Formula; Space group; System; Method; Result
triclinic Sr3Sc9Sn2C4Cl4O11; P1, triclinic; -; ML-r2SCAN+U; shear modulus 36 GPa
rhombohedral Li12ScH3N4; R32, rhombohedral; migration of the Sc vacancy, ion charge: 3, path: the easiest; ML-HSE06 on a learned potential's paths; diffusion barrier 2.0 eV